ML-r2SCAN+rVV10 predicts that NaI·2H2O (P-1) has a predicted SOC-corrected band gap of 4.1 eV. ML-r²SCAN gives SnTa6Te8 (R-3) a predicted SOC-corrected band gap of 0.0 eV. ML-r²SCAN gives Sc6Ru2Sn (#12) a predicted SOC-corrected band gap of 0.0 eV. ML-HSE06+D3 predicts that RbNaLiAgTe2 (#99) has a predicted SOC-corrected band gap of 1.8 eV. ML-r2SCAN+rVV10 predicts that K4MgCdTe4 (#146) has a predicted SOC-corrected band gap of 2.2 eV. ML-HSE predicts that Y2Ti2SnO9 (#15) has a predicted SOC-corrected band gap of 4.5 eV. ML-r2SCAN+rVV10 gives Ba3VSe5 (#193) a predicted SOC-corrected band gap of 0.0 eV. ML-r²SCAN predicts that Zn10Ga8Fe3Ir2 (#12) has a predicted SOC-corrected band gap of 0.0 eV. ML-r²SCAN gives TlBa2LaF8 (#119) a predicted SOC-corrected band gap of 5.2 eV. ML-r²SCAN gives Ti2Pt3Cu (#194) a predicted SOC-corrected band gap of 0.0 eV. ML-HSE predicts that Sr5Ir2N6 (#15) has a predicted SOC-corrected band gap of 0.5 eV. ML-r²SCAN predicts that KTlPtF6 (#163) has a predicted SOC-corrected band gap of 2.7 eV. ML-r2SCAN+rVV10 gives Ba6AuBi2 (P-62m) a predicted SOC-corrected band gap of 0.0 eV. ML-r2SCAN+rVV10 gives Ca6NiAu2 (P-62m) a predicted SOC-corrected band gap of 0.0 eV. ML-HSE gives MgIrP (I41md) a predicted SOC-corrected band gap of 0.0 eV. ML-r2SCANh predicts that Cs2SnS2 (#14) has a predicted SOC-corrected band gap of 2.3 eV.